Task: estimate the ML-r2SCAN+rVV10 on a learned potential's paths result for Te migration by the interstitial mechanism in CuGa2AsTe2 in I-4m2 (charge: 2, path: the easiest).
Answer: diffusion barrier 0.31 eV

Task: estimate the ML-r2SCAN on a learned potential's paths result for V_K migration in KCN in #41 (ion charge: 3, path: the easiest).
Answer: diffusion barrier 0.25 eV

Q: What does ML-r2SCAN+U on a learned potential's paths give for Vac_Te migration in RbVTeO6 in #69 (ion charge: 2, path: the easiest)?
A: The diffusion barrier is 2.10 eV.

Q: What does ML-r2SCAN on a learned potential's paths give for Vac_Pt migration in VPt2Al3 in #111 (path: the easiest)?
A: The diffusion barrier is 2.34 eV.

Task: estimate the ML-r2SCAN on a learned potential's paths result for V_Zr migration in Zr2Si in #140 (path: the easiest).
Answer: diffusion barrier 1.72 eV

Q: What does ML-r2SCAN on a learned potential's paths give for Ni_i migration in Ni in #194 (path: the easiest)?
A: The diffusion barrier is 0.17 eV.

Q: What does ML-r2SCAN+rVV10 on a learned potential's paths give for Ga migration by the interstitial mechanism in Sr3In7Ga2As3P8 in F-43m (charge: 3, path: the easiest)?
A: The diffusion barrier is 0.87 eV.

Q: What does ML-HSE06 on a learned potential's paths give for Te_i migration in AlTe in #12 (ion charge: 2, path: the easiest)?
A: The diffusion barrier is 0.40 eV.